Machine-learning estimates, not calculations

formula, space group, system, method, remark, result
monoclinic ZrO2, P21/c, Mo replacing a Zr atom paired with Sn on the Zr site, ML-estimated HSE06, -, binding energy (Fermi level at the conduction band's bottom) -0.27 eV
monoclinic HfO2, -, Mn_Hf substitution paired with a Se atom occupying an O site, estimated HSE06, -, energy gain upon Mn_Hf(-1) + Se_O(0) → Mn_Hf–Se_O(-1) 1.21 eV
4H-SiC, -, Mn on Si's site next to interstitial Cu, estimated HSE06, shallow levels aren't counted, transition level above valence band (+1/0) 0.93 eV
α-Al2O3, -, Si on Al's site next to Te on O's site, estimated HSE06, -, defect-pair binding energy for Si_Al(+1) + Te_O(+3) → Si_Al–Te_O(+4) -0.81 eV
silicon, -, nearest-neighbour configuration of Ag on the Si sublattice and Ag on the Si sublattice, ML-predicted HSE06, -, complex binding energy for total charge 0 1.71 eV
rock-salt MgO, -, Nb in interstitial configuration carrying total charge +5, surrogate r2SCAN, -, migration barrier 3.54 eV
zinc-blende GaAs, -, C_As-Mn_Ga pair, estimated HSE06, -, binding energy when E_F lies at the conduction band's bottom -0.36 eV